Surrogate-model predictions

Compound; Symmetry; System; Theory; Remark; Result
monoclinic HfO2; P21/c; extra C atom between lattice sites directly beside Sn substituting for Hf; ML-HSE06; shallow levels aren't counted; E(+1/0) − E_VBM 3.05 eV
rutile GeO2; -; first-neighbour pair formed by I occupying one O site and the Fe_Ge substitutional defect; ML-HSE06; shallow levels aren't counted; transition level above valence band (+2/+1) 0.63 eV
Hf0.5Zr0.5O2 in hafnia's polar orthorhombic form, with Hf and Zr in alternate (001) planes; -; nearest-neighbor pair of P substituting for Zr and Na at a Hf site; surrogate HSE06; shallow levels aren't counted; thermodynamic 0/-2 level above the valence band 1.55 eV
monoclinic ZrO2; P21/c; In_Zr-Sn_Zr pair; surrogate HSE06; shallow levels aren't counted; E(0/-1) − E_VBM 0.65 eV